These calculated values have been blurred a little, so none is exact

ZrSiO4 [I41/amd], mobile interstitial K in charge state +1, zircon-type | approximate r2SCAN | migration barrier (along [0 0 1]) 0.24 eV
Al2O3 [R-3c], substitutional C on the O sublattice diffusing with a O vacancy with charge 0, corundum | approximate r2SCAN | energy barrier for diffusion (excluding formation) (in all three dimensions) 3.12 eV
LiTaO3 [R3c], migration of interstitial arsenic, rhombohedral, charge +3 | approximate HSE06 | diffusion barrier (in all three dimensions) 3.32 eV
La2O3 [P-3m1], Si migration by the interstitial mechanism, hexagonal, charge 0 | approximate r2SCAN | rate-limiting migration barrier (within the (0 0 1) plane) 0.98 eV
bixbyite Y2O3, substitutional Zr on the Y sublattice diffusing with a Y vacancy with charge -2 | approximate r2SCAN | migration barrier (in all three dimensions) 3.04 eV
Si2N2O [Cmc21], migration of interstitial Ni, orthorhombic, charge +1, unpaired electrons: 1 | approximate r2SCAN | hopping barrier for long-range diffusion (along [0 0 1]) 0.39 eV
silicon, Ca_i^+2 | approximate HSE06 | migration enthalpy (in all three dimensions) 1.69 eV
LaAlO3 [R-3c], migration of interstitial B, rhombohedral, charge +3 | approximate HSE06 | hopping barrier for long-range diffusion (within the (0 0 1) plane) 1.64 eV
CdTe [F-43m], vacancy-mediated Sc diffusion, zinc-blende, on Cd's site, paired with a vacancy of Cd, charge -1 | approximate r2SCAN | rate-limiting migration barrier (in all three dimensions) 0.77 eV
InGaZnO4, diffusing Sb interstitials in charge state +3, ordered crystalline | approximate r2SCAN (remark: In r2SCAN a form with the displaced host atom further from the guest, or the host further rearranged, lies up to 0.3 eV below the lowest compact form) | migration energy (along [0 1 0]) 1.63 eV
SnO [P4/nmm], migration of interstitial aluminum, tetragonal, charge +3 | approximate r2SCAN (remark: The lowest form's or the saddle's largest moves, in the smaller cell and then in HSE06, add up to over 0.8 Å, so HSE06's value is less sure) | migration barrier (within the (0 0 1) plane) 1.84 eV
GeO2 [P42/mnm], +5 state of the interstitial P atom, rutile | approximate HSE06 (remark: r2SCAN's barrier changed by +0.40 eV from the smaller supercell to the larger, so it may not be converged in the cell's size) | long-range migration barrier (along [0 0 1]) 1.65 eV